* Sn3Be gate on ZrO2: ML-r2SCAN meta-GGA (remark: a learned potential made the glass; this method failed a lab check) effective metal work function 3.93 eV